ML estimates for known or invented materials (not first-principles results):

Calculations on the (103) facet of triclinic (H₆IO₆)(HSO₄) [P-1, triclinic] with ML-r²SCAN yield an ionization potential (IP) of 7.93 eV.
Calculations on the (0001) surface of Ca2YAgAsBr5 [R-3m] with ML-r2SCAN+rVV10 yield an ionization potential (IP) of 5.71 eV.
Calculations on rhombohedral HgAl₂Se₂(0001) [R-3m, rhombohedral] with ML-r2SCAN+rVV10 yield an ionization potential (IP) of 5.93 eV.
With ML-r2SCAN+rVV10, we obtain for the (001) surface of Ca2Sr2P2O [I4/mmm] an ionization potential (IP) of 3.01 eV.
With ML-r²SCAN, we obtain for monoclinic HfZrN₂IBr(001) [P2₁/m, monoclinic] an ionization potential (IP) of 6.12 eV.
Calculations on orthorhombic Ba₄BiCuO₈(010) [Cmmm, orthorhombic] with ML-r²SCAN yield an ionization potential (IP) of 3.41 eV.
Calculations on the (111) surface of Ba2HgSe2 [P42/mcm] with ML-r2SCAN+rVV10 yield an ionization potential (IP) of 4.16 eV.
With ML-r²SCAN, we obtain for orthorhombic potassium metavanadate(120) [Pbcm, orthorhombic] an ionization potential (IP) of 7.20 eV.
Calculations on the (0001) surface of Bi2SnSe4 [R-3m] with ML-r2SCAN+rVV10 yield an ionization potential (IP) of 5.85 eV.
Calculations on monoclinic calcium metasilicate(001) [C2/c, monoclinic] with ML-r2SCAN+U yield an ionization potential (IP) of 6.55 eV.
Calculations on orthorhombic Rb₂GaGe₄As₇(010) [Pmn2₁, orthorhombic] with ML-r2SCAN+rVV10 yield an ionization potential (IP) of 2.22 eV.
Calculations on the (11-1) surface of Bi2O(PO4) [C2/c] with ML-r²SCAN yield an ionization potential (IP) of 5.12 eV.
With ML-r²SCAN, we obtain for monoclinic Ba₃B₂S₆(001) [C2/m, monoclinic] an ionization potential (IP) of 4.92 eV.
Calculations on the (010) surface of YAlN2 [Pnma] with ML-r²SCAN yield an ionization potential (IP) of 3.62 eV.
With ML-r2SCAN+D4, we obtain for rhombohedral polonium dioxide(0001) [R-3m, rhombohedral] an ionization potential (IP) of 6.51 eV.
Calculations on triclinic La₈KV₇O₂₄(01-1) [P-1, triclinic] with ML-r²SCAN yield an ionization potential (IP) of 3.21 eV.